Pt8Ni7In3 (Cmmm), (110) surface | ML-r2SCAN+rVV10 | surface energy: 2.07 J m⁻²
amorphous Ge31Ag13S36Se20 | ML-r2SCAN with HSE06's shift (remark: a learned potential made the glass; this method failed a lab check) | predicted Tauc gap energy E_T: 1.39 eV
B2Sn(110) surface (Fm-3m) | ML-r2SCAN meta-GGA | vacuum work function: 4.41 eV
amorphous SiO2–HfO2 dielectric stack incorporating a layer of Ti–Nb–O with cation fractions of 75% Ti and 25% Nb | ML-r2SCAN meta-GGA (remark: a learned potential made the glass; this method failed a lab check; the HfO2 is largely crystalline) | change in threshold voltage: -0.121 V
amorphous In21.6Zn11.4Sn7.7O59.3 | ML-r2SCAN meta-GGA (remark: a learned potential made the glass) | static dielectric constant ε_0: 15.4
amorphous GeSeS (atomic ratio Ge:Se:S = 50:13:37) | ML-r2SCAN+rVV10 (remark: a learned potential made the glass) | Young's modulus E: 33.7 GPa
NaAgSc2Se4 (R-3m), Ag monovacancy (V_Ag) | ML-r2SCAN with HSE06 band edges (remark: further charges may be stable) | (0/-) charge transition level above the VBM: 0.01 eV
BiVO4 (I41/amd), Mo on V's site | ML-DD-RSH-CAM (remark: further charges may be stable) | (+/0) charge transition level above the VBM: 3.31 eV